Learned estimates of DFT results for real and hypothetical materials (not simulated directly)

Task: estimate the ML-r2SCAN+U and HSE06 result for triclinic HgTiCl₃ (mercury titanium chloride) (space group P-1, No. 2).
Answer: ε(0) 9.9

Task: estimate the ML-r2SCAN meta-GGA result for orthorhombic InTaO₄ (indium tantalum oxide) (space group Cmmm, No. 65).
Answer: ε(0) 31.6

Task: estimate the ML-r2SCAN meta-GGA result for tetragonal PtZnAl₄As₄ (platinum zinc aluminum arsenide) (space group I-4, No. 82).
Answer: ε(0) 17.4

Q: What does ML-r2SCAN+U and HSE06 give for monoclinic SrMo₂O₃(PO₄)(P₂O₇) (space group Cc, No. 9)?
A: The ε(0) is 10.6.

Q: What does ML-r2SCAN+U, with HSE06's ε∞ give for BaBiFeHfO6 (space group C2/c)?
A: The ε(0) is 33.8.

Task: estimate the ML-r2SCAN meta-GGA result for rhombohedral AuFeO₂ (gold iron oxide) (space group R-3m, No. 166).
Answer: ε(0) 19.1

Task: estimate the ML-r2SCAN meta-GGA result for Mg2W3O8 (space group P63mc).
Answer: ε(0) 11.2

Q: What does ML-r2SCAN and HSE06 give for monoclinic Ra₃MgCu₂O₆ (radium magnesium copper oxide) (space group Cm, No. 8)?
A: The ε(0) is 14.1.

Task: estimate the ML-r2SCAN and r2SCAN+rVV10 result for trigonal SbSeI (space group P3m1, No. 156).
Answer: ε(0) 49.6

Q: What does ML-r2SCAN meta-GGA give for rhombohedral P₂TeS₆ (space group R3, No. 146)?
A: The ε(0) is 23.3.

Task: estimate the ML-r2SCAN meta-GGA result for monoclinic Sr₂NdNbO₆ (strontium neodymium niobium oxide) (space group P2₁/c, No. 14).
Answer: ε(0) 35.4

Task: estimate the ML-r2SCAN meta-GGA result for triclinic CuSnIrS₄ (copper tin iridium sulfide) (space group P-1, No. 2).
Answer: ε(0) 15.4

Task: estimate the ML-r2SCAN meta-GGA result for tetragonal La₂CuThO₆ (lanthanum copper thorium oxide) (space group P4/mmm, No. 123).
Answer: ε(0) 35.8

Q: What does ML-r2SCAN+U and HSE06 give for tetragonal BaFeF₄ (barium iron fluoride) (space group I4/mcm, No. 140)?
A: The ε(0) is 10.7.

Q: What does ML-r2SCAN and r2SCAN+rVV10 give for orthorhombic Cd₃BeS₄ (cadmium beryllium sulfide) (space group Pmn2₁, No. 31)?
A: The ε(0) is 8.9.

Q: What does ML-r2SCAN meta-GGA give for Zn2ScAlS5 (space group R3m)?
A: The ε(0) is 11.4.

Q: What does ML-r2SCAN meta-GGA give for tetragonal NbYO₄ (niobium yttrium oxide) (space group I4₁/amd, No. 141)?
A: The ε(0) is 12.9.

Task: estimate the ML-r2SCAN meta-GGA result for trigonal MgNbAsO₆ (space group P321, No. 150).
Answer: ε(0) 20.2

Q: What does ML-r2SCAN and r2SCAN+rVV10 give for tetragonal ZnAu₂GeS₄ (space group I-4, No. 82)?
A: The ε(0) is 13.1.

Q: What does ML-r2SCAN+U+rVV10 and HSE06 give for monoclinic FeHCl₄ (space group P2₁, No. 4)?
A: The ε(0) is 5.15.

Task: estimate the ML-r2SCAN meta-GGA result for cubic TiRuBeSn intermetallic (space group F-43m, No. 216).
Answer: ε(0) 47.5

Task: estimate the ML-r2SCAN+rVV10 result for tetragonal MgZnGeS₄ (space group I-4, No. 82).
Answer: ε(0) 7.8

Q: What does ML-r2SCAN meta-GGA give for rhombohedral Ra₅Th₂Si₃N₁₀ (space group R-3m, No. 166)?
A: The ε(0) is 31.7.

Task: estimate the ML-r2SCAN and r2SCAN+rVV10 result for triclinic CdAl₂SSe₃ (space group P1, No. 1).
Answer: ε(0) 8.1

Task: estimate the ML-r2SCAN meta-GGA result for monoclinic NaDyO₂ (sodium dysprosium oxide) (space group P2₁/c, No. 14).
Answer: ε(0) 12.3

Task: estimate the ML-r2SCAN+rVV10, with HSE06's ε∞ result for monoclinic C₂H₄O₂N₂ (space group P2₁/c, No. 14).
Answer: ε(0) 4.30

Task: estimate the ML-r2SCAN meta-GGA result for tetragonal LaCdPO (space group P4/nmm, No. 129).
Answer: ε(0) 25.8

Task: estimate the ML-r2SCAN and r2SCAN+rVV10 result for orthorhombic ordered In₀.₅Ga₀.₅Te (space group Pnma, No. 62).
Answer: ε(0) 13.6

Task: estimate the ML-PBE0 result for rhombohedral YScO₃ (yttrium scandium oxide) (space group R3c, No. 161).
Answer: ε(0) 18.0

Task: estimate the ML-r2SCAN and r2SCAN+rVV10 result for cubic ordered Al₀.₅Ga₀.₅S (space group Pm-3, No. 200).
Answer: ε(0) 10.8

Task: estimate the ML-r2SCANh result for triclinic CdTl₁₈As₁₈S (space group P1, No. 1).
Answer: ε(0) 25.8

Task: estimate the ML-r2SCAN and r2SCAN+rVV10 result for rhombohedral LaSeCl (space group R32, No. 155).
Answer: ε(0) 14.6